{"compound": "Zr3CuS", "space_group": "Cmcm", "system": "(010) surface", "method": "ML-r2SCAN+rVV10", "surface formation energy [J/m²]": 1.6}
{"compound": "Ca₈Bi₂Sb₂PN (001) surface", "space_group": "I4mm, #107", "method": "ML-r2SCAN+rVV10", "surface formation energy [J/m²]": 0.6}
{"compound": "Sc4Pd3Si2", "space_group": "P2/m", "system": "(001) surface", "method": "ML-r2SCAN", "surface formation energy [J/m²]": 1.5}
{"compound": "Sc₅Si₄ (100) surface", "space_group": "P4₁2₁2, #92", "method": "ML-r2SCAN", "surface formation energy [J/m²]": 1.5}
{"compound": "MgThN₂ (101̄3) surface", "space_group": "P6₃/mmc, #194", "method": "ML-r2SCAN+rVV10", "surface formation energy [J/m²]": 1.2}
{"compound": "VFe2Co3B3", "space_group": "Pmma", "system": "(013) surface", "method": "ML-r2SCAN", "surface formation energy [J/m²]": 3.0}
{"compound": "Ti₈IrSi₂ (010) surface", "space_group": "C2/m, #12", "method": "ML-r2SCAN", "surface formation energy [J/m²]": 2.0}
{"compound": "MgAl", "space_group": "I41/a", "system": "(310) surface", "method": "ML-PBEsol", "surface formation energy [J/m²]": 0.8}